Task: estimate the ML-RPBE result for a (10-11) slab of Zr3Tl2C2 (#194).
Answer: E_ads(N) from RPBE -1.03 eV